Learned estimates of DFT results for materials that may not exist

Sr₂ErRuO₆ (P2₁/c) / ML-HSE / reflectance R (hν < Eg) 0.139
Ba4In4AgTe14Au7Se2 (I222) / ML-HSE / reflectance R (hν < Eg) 0.250
Ca₂GdRuO₆ (P2₁/c) / ML-r²SCAN and HSE06 / reflectance R (hν < Eg) 0.140
SbPO₄ (P2₁/m) / ML-r²SCAN / reflectance R (hν < Eg) 0.091